# Surrogate-model predictions for known or invented materials (not calculations)

ML-r2SCAN+rVV10 run on trigonal CaO2H2(0001) on B1 MgO(100), fit 2 (remark: this method failed a lab check) finished: W_sep = 0.56 J m-2
ML-DFT-HSE06 run on AgInO2 (R-3m), Ni on In's site (remark: further charges may be stable) finished: (+/0) donor level above the valence band = 0.13 eV
ML-DFT-r2SCAN run on Hf8FeCu2P4Os (P4/nmm) finished: formation energy = -0.88 eV/atom
ML-DFT-r2SCAN run on Zr7In3 (2 0 -1) surface (C2/m) finished: ΔE_H2O* (r2SCAN) = -1.10 eV